However they are worded, all statements below give machine-learned estimates of the named method's results, not calculations or measurements. Some random noise has been added.

For a system consisting of sodium in an interstitial position complexed with lithium at a substitutional site in diamond cubic Si (No. 227), the ML-predicted HSE06 binding energy (positive if they attract) (between neutral defects) is 2.04 eV.
Estimated segregation energy (negative when the best interface site is more stable than a site inside the semiconductor) for one gold atom in an interstitial position at the interface of Ge(001) with an overlayer of Y (remark: an idealized interface) (ML-predicted r2SCAN): -2.93 eV.
With ML-predicted HSE06, the pair binding energy (energy cost of separating the pair) for neutral pair from neutral constituents for a pair made of a Hf interstitial defect and Bi substituting for Si (Hf_{i}–Bi_{Si}) in zinc-blende SiGe (ordered alloy structure) is 0.14 eV.
Method: ML-predicted HSE06; property: overall cluster binding energy (all species neutral, positive when more stable than the fully separated parts); structure: a complex of one vacancy and two Zn and two As on adjoining lattice sites in diamond cubic Si (Fd-3m); value: 7.2 eV.
If you need the segregation energy per atom (most stable interface position minus a position inside the semiconductor) for substitutional carbon on the Si site at the junction of Ta0.8B0.2O2.3 and Si3Ge(001) (remark: an idealized interface; a learned potential made the glass), ML-predicted r2SCAN gives -0.68 eV.
When the interface between Ru(0001) and Sr-terminated SrSnO3(010) containing chromium at a coverage of 3/4 ML (remark: not checked against measurements) is treated with ML-predicted r2SCAN, the relaxed separation energy per unit area is 1.6 J m-2.
Method: ML-predicted r2SCAN+rVV10; property: relaxed separation work; structure: Pt(111)/baddeleyite-type ZrO2(001) with aluminum impurities at 6.5e14 cm⁻² between film and substrate (remark: this method failed a lab check: a work of adhesion's change between two substrates); value: 2.3 J m-2.
If you need the work of separation after relaxation for TiAl(101) in contact with Hf-terminated SrHfO3(101) across an interface containing a sheet density of 1.2e15 boron atoms per cm² (remark: not checked against measurements), ML-predicted r2SCAN gives 1.2 J m-2.
For the Co(0001)/CaF2(111) interface with 0.21 ML of fluorine (remark: this method failed a lab check: a work of adhesion's change between two substrates), ML-predicted r2SCAN+rVV10 gives the relaxed film-substrate work of separation as 0.68 J m-2.
Method: ML-predicted r2SCAN; property: work of adhesion (energy per area to part the interface into relaxed surfaces, leaving the impurity where the energy is lower); structure: Zn(0001) deposited over boron at a dose of 1.2e15 cm^-2 on Li2O(110) (remark: not checked against measurements); value: about 1.02 J m-2.
The total neutral-cluster binding energy obtained with ML-predicted HSE06 for a cluster of two Ge and one Sn substituted next to a vacancy in elemental silicon is 2.7 eV.
Result for a single PSb2V defect in α-germanium, ML-predicted HSE06 level, vacancy-dopant cluster binding energy (amount by which the neutral cluster lies below all its isolated neutral parts): about 4.48 eV.
The ML-predicted r2SCAN number for the interfacial segregation energy of the Y/SiGe(001) heterointerface hosting the Ag_i defect (remark: an idealized interface) is -3.1 eV.
